Machine-learning estimates, not calculations

{"compound": "m-HfO2", "system": "(As_Hf–Sr_Hf) defect complex", "method": "surrogate DFT-HSE06", "remark": "shallow levels aren't counted", "transition level above valence band (+1/-1) [eV]": 1.18}
{"compound": "corundum (Al2O3)", "system": "(As_Al–Sc_Al) defect complex", "method": "estimated DFT-HSE06", "remark": "shallow levels aren't counted", "transition level above valence band (0/-2) [eV]": 5.89}
{"compound": "β-Ga2O3", "space_group": "C2/m, no. 12", "system": "migration of the Ni_Ga–v_Ga pair, -2 charge state", "method": "ML-predicted DFT-HSE06", "migration barrier [eV]": 2.58}
{"compound": "4H-SiC", "space_group": "P63mc", "system": "Ti on Si's site next to vanadium (V, which isn't a vacancy) on Si's site", "method": "ML-predicted DFT-HSE06", "binding energy (positive if they attract) (Ti_Si(0) + vanadium_Si(-1) → Ti_Si–vanadium_Si(-1)) [eV]": 0.19}
{"compound": "alpha-quartz SiO2", "system": "(Be_Si–Ga_Si) defect complex", "method": "estimated DFT-HSE06", "binding energy (positive if they attract) (between neutral defects) [eV]": 1.52}
{"compound": "Si", "system": "(B_Si–Pd_Si) defect complex", "method": "surrogate DFT-HSE06", "remark": "shallow levels aren't counted", "transition level above valence band (0/-1) [eV]": 0.7}
{"compound": "monoclinic ZrO2", "space_group": "P2_1/c, no. 14", "system": "(B_Zr–Ge_Zr) defect complex", "method": "ML-predicted DFT-HSE06", "binding energy (positive if they attract) (B_Zr(0) + Ge_Zr(0) → B_Zr–Ge_Zr(0)) [eV]": 0.59}
{"compound": "aluminum nitride AlN", "system": "(Ga_Al–H_i) defect complex", "method": "ML-estimated DFT-HSE06", "binding energy (positive if they attract) (Ga_Al(0) + H_i(+1) → Ga_Al–H_i(+1)) [eV]": 0.16}
{"compound": "gallium nitride GaN", "system": "(Br_N–Ca_Ga) defect complex", "method": "estimated DFT-HSE06", "binding energy (positive if they attract) (Br_N(+2) + Ca_Ga(-1) → Br_N–Ca_Ga(+1)) [eV]": 1.2}
{"compound": "hafnium zirconium oxide HfZrO4", "space_group": "Pc, no. 7", "system": "(La_Zr–Be_i) defect complex, chemically ordered alloy", "method": "estimated DFT-HSE06", "remark": "shallow levels aren't counted", "transition level above valence band (-1/-3) [eV]": 5.36}
{"compound": "bixbyite In2O3", "system": "(Na_In–Si_In) defect complex", "method": "estimated DFT-HSE06", "binding energy (positive if they attract) (Na_In(-2) + Si_In(+1) → Na_In–Si_In(-1)) [eV]": 1.17}